Machine-learning estimates, not calculations

Within estimated r2SCAN+rVV10, V2B3(111) [Cmcm] grown on LaCu2(10-10) [P6/mmm] is found to have an ideal work of separation (W_sep) of 3.1 J m-2.

Within estimated r2SCAN+rVV10, V3B4(001) [Immm] grown on Tb(0001) [P63/mmc] is found to have an ideal work of separation (W_sep) of 3.6 J m-2.

Pm-3m HfRu(100) on I-42d AgAlTe2(110) was studied in estimated r2SCAN+rVV10 (remark: this method failed a lab check: work of separation), where its ideal work of separation (W_sep) equals 2.5 J m-2.

Ir(111) [Fm-3m] grown on SrZnF4(112) [I41/a] was studied in estimated r2SCAN+rVV10 (remark: this method failed a lab check: work of separation), where its ideal work of separation (W_sep) equals 0.8 J m-2.

Within estimated r2SCAN+rVV10, BaF2(110) with an In(101) overlayer (remark: this method failed a lab check: a work of adhesion's change between two substrates) is found to have a separation work of 0.3 J m-2.

Within estimated r2SCAN+rVV10, Pm-3m ZrIr3(110) on Pm-3m VIr3(100) is found to have an ideal work of separation (W_sep) of 6.1 J m-2.

CdSe(0001)A [P63mc] grown on Fe2O3(0001) [R-3c] was studied in estimated r2SCAN+rVV10, where its ideal work of separation (W_sep) equals 0.9 J m-2.

TaN(10-10) [P-62m] grown on ZrS(001) [P4/nmm] was studied in estimated r2SCAN+rVV10, where its ideal work of separation (W_sep) equals 2 J m-2.

Pnnm InS(101) on F-43m ZnTe(110) was studied in estimated r2SCAN+rVV10, where its ideal work of separation (W_sep) equals 0.3 J m-2.

Cu(111) [Fm-3m] grown on TiW(100) [Fd-3m] [bcc (100)] was studied in estimated r2SCAN+rVV10, where its ideal work of separation (W_sep) equals 3.4 J m-2.

ZrSiO4(100) with a Sr(001) overlayer was studied in estimated r2SCAN+rVV10 (remark: this method failed a lab check: a work of adhesion's change between two substrates), where its separation work equals 1 J m-2.

Within estimated r2SCAN+rVV10, Ibam SiS2(010) on R-3m LaCuO2(01-12) is found to have an ideal work of separation (W_sep) of 0.3 J m-2.

TiRu(100) [Pm-3m] grown on HfRu(100) [Pm-3m] was studied in estimated r2SCAN+rVV10, where its ideal work of separation (W_sep) equals 5.6 J m-2.

NiCl2(0001) [R-3m] grown on Ba4Ta2O9(10-10) [P63/m] was studied in estimated r2SCAN+rVV10, where its ideal work of separation (W_sep) equals 0.3 J m-2.

Nb2AlC(0001) [P63/mmc] grown on Si2N2O(100) [Cmc21] was studied in estimated r2SCAN+rVV10 (remark: this method failed a lab check: work of separation), where its ideal work of separation (W_sep) equals 3.5 J m-2.

Re(10-11) [P63/mmc] grown on Mo3Ge(100) [Pm-3n] was studied in estimated r2SCAN+rVV10, where its ideal work of separation (W_sep) equals 5.4 J m-2.

Within estimated r2SCAN+rVV10, SrZnO2(101) [Pnma] grown on Ba2ZnAs2(010) [Ibam] is found to have an ideal work of separation (W_sep) of 0.9 J m-2.

P42/mnm RuO2(101) on Pnma Sr2Ge(100) was studied in estimated r2SCAN+rVV10 (remark: this method failed a lab check: work of separation), where its ideal work of separation (W_sep) equals 1.9 J m-2.

NbN(100) [Fm-3m] grown on Ti2GaC(0001) [P63/mmc] was studied in estimated r2SCAN+rVV10, where its ideal work of separation (W_sep) equals 3.7 J m-2.

Within estimated r2SCAN+rVV10, Cu(110) [Fm-3m] grown on KLuS2(10-14) [R-3m] (remark: this method failed a lab check: work of separation) is found to have an ideal work of separation (W_sep) of 0.9 J m-2.

FePt(100) [P4/mmm] grown on K2SO4(001) [Pnma] was studied in estimated r2SCAN+rVV10 (remark: this method failed a lab check: work of separation), where its ideal work of separation (W_sep) equals 0.5 J m-2.

Pa-3 RuSe2(100) on P-4m2 InGaP2(112) [zincblende (110)] was studied in estimated r2SCAN+rVV10, where its ideal work of separation (W_sep) equals 0.9 J m-2.

Within estimated r2SCAN+rVV10, Lu(10-10) [P63/mmc] grown on ScSi(111) [Cmcm] is found to have an ideal work of separation (W_sep) of 2.3 J m-2.

Pa(110) [I4/mmm] grown on 4H SiC(0001)A was studied in estimated r2SCAN+rVV10 (remark: this method failed a lab check: work of separation), where its ideal work of separation (W_sep) equals 5.4 J m-2.

Pm-3n V3Ge(100) on Cmc21 Cs2S3(110) was studied in estimated r2SCAN+rVV10 (remark: this method failed a lab check: work of separation), where its ideal work of separation (W_sep) equals 1.1 J m-2.

Ti3Al(10-10) [P63/mmc] grown on MgF2(101) [P42/mnm] was studied in estimated r2SCAN+rVV10 (remark: this method failed a lab check: work of separation), where its ideal work of separation (W_sep) equals 1.7 J m-2.

I4/m Ti4O5(101) on P63/m Nb3S4(10-10) was studied in estimated r2SCAN+rVV10, where its ideal work of separation (W_sep) equals 2.2 J m-2.

I-42d CdSnP2(110) on F-43m GaAs(110) was studied in estimated r2SCAN+rVV10, where its ideal work of separation (W_sep) equals 1.7 J m-2.

Fm-3m CoSi2(111) on I4/mmm Sr4P2O(110) was studied in estimated r2SCAN+rVV10 (remark: this method failed a lab check: work of separation), where its ideal work of separation (W_sep) equals 0.9 J m-2.

Co(10-11) [P63/mmc] grown on CsAu(110) [Pm-3m] was studied in estimated r2SCAN+rVV10 (remark: this method failed a lab check: work of separation), where its ideal work of separation (W_sep) equals 1.3 J m-2.

ScPt(111) [Pm-3m] grown on ZnF2(100) [P42/mnm] was studied in estimated r2SCAN+rVV10 (remark: this method failed a lab check: work of separation), where its ideal work of separation (W_sep) equals 1.8 J m-2.

Within estimated r2SCAN+rVV10, Zn(10-10) [P63/mmc] grown on NaYS2(0001) [R-3m] (remark: this method failed a lab check: work of separation) is found to have an ideal work of separation (W_sep) of 0.4 J m-2.